- CsAgO (space group I4/mmm, #139), F atom occupying an O lattice site, in the growth that favours it most: ML-r²SCAN+rVV10 with HSE06 band edges (remark: further charges may be stable) formation energy with the Fermi level at midgap 2.20 eV
- YWN₃ (space group P2₁/m, #11), O in an interstitial position, in the growth that favours it most: ML-r²SCAN with HSE06 band edges (remark: further charges may be stable) formation energy with the Fermi level at midgap 3.05 eV
- Cu₆Zn₃Sn₃Se₄S₈ (space group Cm, #8), Mg atom occupying a Cu lattice site: an ML model of the study of a defect (r²SCAN, against HSE06's band edges) (remark: further charges may be stable) defect formation energy at mid-gap under the most favorable growth conditions 0.51 eV
- BaB₂O₄ (space group Cccm, #66), Ba interstitial, in the growth that favours it most: ML-r²SCAN+rVV10 with HSE06 band edges (remark: further charges may be stable) formation energy with the Fermi level at midgap 4.12 eV
- Bi₄SiSe₇ (space group P3̄m1, #164), P in an interstitial position: an ML model of the study of a defect (r²SCAN+rVV10, against HSE06's band edges) (remark: further charges may be stable) defect formation energy at mid-gap under the most favorable growth conditions 0.46 eV
- ordered Cs₁.₅K₁.₅As₃Se₁.₅S₂.₅ (space group Pnma, #62), vacancy on the Cs sublattice, in the growth that favours it most: ML-r²SCAN+rVV10 with HSE06 band edges (remark: further charges may be stable) formation energy with the Fermi level at midgap 0.43 eV
- YMgAlSe₄ (space group Imma, #74), Si atom occupying an Al lattice site, in the growth that favours it most: ML-r²SCAN+rVV10 with HSE06 band edges (remark: further charges may be stable) formation energy with the Fermi level at midgap 0.29 eV
- Ga4SnS7 (space group Pc), Sb on Sn's site, in the growth that favours it most: ML-r²SCAN with HSE06 band edges (remark: further charges may be stable) formation energy with the Fermi level at midgap 0.55 eV
- Cs₄CdP₂ (space group R3̄m, #166), antisite Cd on the P sublattice, in the growth that favours it most: ML-r²SCAN+rVV10 with HSE06 band edges (remark: further charges may be stable) formation energy with the Fermi level at midgap 0.97 eV
- ScHS (space group I4₁md, #109), antisite H on the Sc sublattice, in the growth that favours it most: ML-r²SCAN+rVV10 with HSE06 band edges (remark: further charges may be stable) formation energy with the Fermi level at midgap 3.07 eV
- SrZnAsF (space group P4/nmm, #129), Tb atom occupying a Zn lattice site, in the growth that favours it most: ML-r²SCAN with HSE06 band edges (remark: further charges may be stable) formation energy with the Fermi level at midgap 2.08 eV
- YPSe₃S (space group P1̄, #2), Br atom occupying a Se lattice site, in the growth that favours it most: ML-r²SCAN+rVV10 with HSE06 band edges (remark: further charges may be stable) formation energy with the Fermi level at midgap 1.12 eV